These calculated values have been blurred a little, so none is exact.

Our approximate HSE06 hybrid DFT estimate of the charge-state transition level (−/2−) under the CBM for Al on Si's site next to B on C's site in 4H-SiC (P63mc) is about 1.36 eV.
Approximate HSE06 hybrid DFT | the (Sr_Hf + Y_Hf) complex in ordered Hf0.5Zr0.5O2 (Pc, chemically ordered alloy) | binding energy for neutral defects (> 0 is attractive) | about 0.5 eV
Entry for vanadium migration by the vacancy mechanism in Ag (Fm-3m, fcc, on Ag's site, paired with a vacancy of Ag): approximate r2SCAN meta-GGA Eb (solute–vacancy, positive = attractive) = about 0.03 eV.
For the (O_N + O_N) complex in sinoite (Si2N2O) (remark: the host may rearrange around O_N–O_N(0); the host may rearrange around O_N–O_N(-1)), approximate HSE06 hybrid DFT gives the acceptor ionization energy (0/−) as about 5.23 eV.
Note that the approximate HSE06 hybrid DFT binding energy for neutral defects (> 0 is attractive) for the (B_Al + Ga_Al) complex in AlN is about 0.44 eV.
Result for Sb diffusing interstitially in wurtzite BeO (charge state +3) (remark: In r2SCAN a form with the displaced host atom further from the guest, or the host further rearranged, lies up to 0.1 eV below the lowest compact form), approximate r2SCAN meta-GGA level, migration barrier for 3D diffusion: 2.94 eV.
For the (Bi_Si + Pt_Si) complex in Si (remark: Bi_Si–Pt_Si(-1) has rearranged away from the named sites), the approximate HSE06 hybrid DFT charge-state transition level (0/−) under the CBM is about 0.5 eV.
